trigonal CaO3Sr2 (P-3m1) by ML-r²SCAN+rVV10 → average electron effective mass 0.6 m_e